Estimated by a model fitted to DFT

Compound	Space group	Case	Theory	Pairing energy for EF at the CBM (isolated defects minus complex) [eV]
h-boron nitride	-	Ca_B-H_i pair	ML-HSE06	-0.3
2H-molybdenum disulfide	P63/mmc, no. 194	Sc_Mo-Cl_i pair	ML-predicted HSE06	0.67